# Approximate values from a learned model for possibly hypothetical materials (not first-principles results)

Y$_3$Zn$_2$In$_2$Ge$_4$As (space group R3m); ML-r2SCAN; estimated band gap 0.00 eV
HfGePtO6 (space group P-1); ML-r2SCAN; estimated band gap 1.91 eV